1. In₂Ru₅Si₂Sb in P4/mbm, No. 127: ML-r2SCAN meta-GGA free-carrier plasma frequency 2.85 eV
2. SrY₄Pd₅ in P4/mmm, No. 123: ML-r2SCAN meta-GGA free-carrier plasma frequency 4.96 eV